ML-r2SCAN+rVV10 gives the interface between Rh(111) and Y₂SiO₅(001) (remark: this method failed a lab check) a work of separation of 1.2 J/m2.

ML-r2SCAN+rVV10 predicts that Ag(111) on V2C(110) (ζ-Fe2N structure) (remark: this method failed a lab check) has a work of separation of 2.5 J/m2.

ML-r2SCAN+rVV10 gives the interface between Cu(111) and Sn-ended SrSnO₃(010) (remark: this method failed a lab check) a work of separation of 1.6 J/m2.

ML-r2SCAN+rVV10 gives Ir(111) on W2C(101) (ζ-Fe2N structure) (remark: this method failed a lab check) a work of separation of 4.6 J/m2.

ML-r2SCAN+rVV10 gives the interface between Ag(001) and Ti-ended Ti₅Si₃(0001) (remark: this method failed a lab check) a work of separation of 2.4 J/m2.

ML-r2SCAN+rVV10 predicts that the interface between Co(0001) and TaN-ended Ta₂N(101̄1) (remark: this method failed a lab check) has a work of separation of 3.2 J/m2.

ML-r2SCAN+rVV10 predicts that the interface between Os(0001) and ZnO(112̄0) (remark: this method failed a lab check) has a work of separation of 1.8 J/m2.

ML-r2SCAN+rVV10 gives the interface between CuPd(110) and Ta-ended Ta₂N(101̄1) (remark: this method failed a lab check) a work of separation of 4.6 J/m2.

ML-r2SCAN+rVV10 predicts that the interface between Ag(111) and Si-ended Mo₃Si(110) (remark: this method failed a lab check) has a work of separation of 2.2 J/m2.

ML-r2SCAN+rVV10 predicts that the interface between CoAl(110) and MgF₂(100) (remark: this method failed a lab check) has a work of separation of 0.3 J/m2.

ML-r2SCAN+rVV10 gives the interface between CuAu(101) and TiB(101) (remark: this method failed a lab check) a work of separation of 3.1 J/m2.

ML-r2SCAN+rVV10 predicts that Cu(001) on NaF(110) (rock salt structure) (remark: this method failed a lab check) has a work of separation of 0.6 J/m2.

ML-r2SCAN+rVV10 predicts that the interface between Bi(0001) and BaF₂(111) (remark: this method failed a lab check) has a work of separation of 0.2 J/m2.

ML-r2SCAN+rVV10 predicts that the interface between Sn(100) and YOF(0001) (remark: this method failed a lab check) has a work of separation of 0.3 J/m2.

ML-r2SCAN+rVV10 predicts that Cu3Au(111) on MoB(110) (α-MoB structure) (remark: this method failed a lab check) has a work of separation of 3.1 J/m2.

ML-r2SCAN+rVV10 gives the interface between Cu₃Au(111) and CaWO₄(112) (remark: this method failed a lab check) a work of separation of 0.6 J/m2.